- PrTaTiGa3Co12 (I41md), (110) surface: ML-DFT (r2SCAN) surface energy per unit area 2.00 J/m2